Predictions of a model fitted to DFT for materials that may not exist (not calculations):

ML-HSE06 predicts that glassy Te54Se22As16Ga8 (remark: a learned potential made the glass) has an estimated E_gap (excl. tail states) of 1.4 eV. ML-HSE06 predicts that glassy Si0.8Ti0.2O1.74N0.17 (remark: a learned potential made the glass) has an estimated bandgap with tail states of 3.7 eV. ML-HSE06 gives glassy Te54Ge31Ga15 (remark: a learned potential made the glass) an estimated E_gap (excl. tail states) of 1.4 eV. ML-HSE06 gives glassy Al2O3-Sc2O3-MgO (molar ratio 56.9:15.5:27.6) (remark: a learned potential made the glass) an estimated bandgap with tail states of 5.2 eV. ML-r²SCAN gives glassy SiO2-Sc2O3-SnO2-TiO2 (molar ratio 76.6:14.3:5.7:3.4) (remark: a learned potential made the glass) an estimated bandgap with tail states of 3.9 eV. ML-r²SCAN+D3 predicts that glassy Se69Ge18Te13 (remark: a learned potential made the glass) has an estimated E_gap (excl. tail states) of 1.5 eV. ML-HSE06 predicts that amorphous Y52Ga48 oxynitride with 17% N (remark: a learned potential made the glass) has an estimated bandgap with tail states of 3.8 eV. ML-HSE06 gives glassy SrO-doped SiO2 (18 mol% SrO) (remark: a learned potential made the glass) an estimated bandgap with tail states of 5.4 eV. ML-r²SCAN+D3 predicts that glassy Se54Sb28Ge13Si5 (remark: a learned potential made the glass) has an estimated E_gap (excl. tail states) of 1.5 eV. ML-HSE06 predicts that amorphous Si87Ti13 oxide (remark: a learned potential made the glass) has an estimated bandgap with tail states of 5.4 eV. ML-r²SCAN gives glassy Si0.61Y0.36Ti0.03O1.51N0.21 (remark: a learned potential made the glass) an estimated bandgap with tail states of 3.2 eV. ML-HSE06 gives amorphous As18Te32Se50 (remark: a learned potential made the glass) an estimated E_gap (excl. tail states) of 1.7 eV.